Estimates, from a fitted model

Table. ML-estimated band gap [electronvolts].
Li1.4Na0.6SeWO6 | 4.31
Hg3PSe4I | 2.21
strontium hafnium titanium oxide (Sr3HfTi2O9) | 3.32
calcium indium selenide (CaIn2Se4) | 2.16
AlVSi3W2O14 | 2.05
indium silver oxide (InAg3O3) | 1.74
BaAsS3 | 2.76
barium aluminum niobium oxide (Ba2AlNbO6) | 3.85
aluminum gallium phosphide (Al0.97Ga0.03P) | 2.50
Ta4P2O13 | 3.55
K6Te2MoCl18 | 2.10
rubidium rhodium oxide (RbRhO2) | 1.78
Cs2AgBi0.35Sb0.65Br6 | 2.14
TlTiSe1.9O0.1 | 0.65
Ge0.1AlSi0.9 | 0.96
Na2GeS3O8 (P6_3mc) | 5.07
copper zinc chromium sulfide (Cu0.72Zn0.28Cr2S4) | 1.20
Sm2AlS4F | 2.58
nickel phosphide (NiP4) | 0.40
barium cadmium iron sulfide (Ba0.7Cd0.3Fe1.79S3) | 0.51
Ba6Si2SbBr7 | 1.36
RbGaGeO4 | 5.29
Ba3In1.36Sb2.64Se9 | 1.50
GaN0.92As0.08 (P6_3mc) | 2.59
Sr4SbPS | 1.48
thallium indium telluride (Tl4InTe3) | 0.45
Ir2Sn3Se2.82O0.18 | 0.49
Ba6Eu2Sc3Ga3O18 | 3.51
ScCu0.9Ga0.1Ca0.01O2 | 3.79
Ag2Al2SiS6 | 3.38
K3Nd(PO4)2 | 7.23
AlP0.8N0.2 | 1.95